These calculated values have been blurred a little, so none is exact

- GaP, S substituting P and migrating via a P vacancy carrying total charge +2, zinc-blende: approximate r2SCAN (remark: The guest and the vacancy have formal charges of one sign, so they may repel, and be kept together only by the definition) hopping barrier for long-range diffusion (in all three dimensions) 3.01 eV
- wurtzite BeO, +1 state of N substituting O and migrating via a O vacancy: approximate r2SCAN hopping barrier for long-range diffusion (within the (0 0 1) plane) 2 eV
- Si2N2O (space group Cmc21), interstitial Sb atom [+1], orthorhombic: approximate r2SCAN activation energy for migration (along [0 0 1]) 0.77 eV
- AlAs (space group F-43m), Ge migration by the interstitial mechanism, zinc-blende, charge +2: approximate r2SCAN migration energy (in all three dimensions) 1.78 eV
- HfSiO4 (space group I41/amd), Al(i) in the +1 charge state, zircon-type: approximate r2SCAN migration barrier (in all three dimensions) 1.98 eV
- SiO2 (space group P3221), interstitial Pd carrying total charge 0, α-quartz: approximate r2SCAN kinetic barrier to long-range diffusion (along [0 0 1]) 0.3 eV
- GaN (space group P63mc), interstitial Cl atoms, q = +1, wurtzite: approximate HSE06 hopping barrier for long-range diffusion (in all three dimensions) 0.88 eV
- θ-Al2O3, In_Al–V_Al pair [-3]: approximate r2SCAN hopping barrier for long-range diffusion (along [0 1 0]) 2.45 eV
- bcc Ta, Ta-site Mg with an adjacent Ta vacancy: approximate r2SCAN migration barrier (in all three dimensions) 0.41 eV
- monoclinic ZrO2 (space group P21/c), vanadium diffusing interstitially, charge state +2, unpaired electrons: 3: approximate r²SCAN migration barrier (along [1 0 1]) 1.81 eV
- CoSi2 (space group Fm-3m), Ga on Co moving with a neighbouring V_Co, fluorite-type: approximate r2SCAN energy barrier for diffusion (excluding formation) (in all three dimensions) 3.75 eV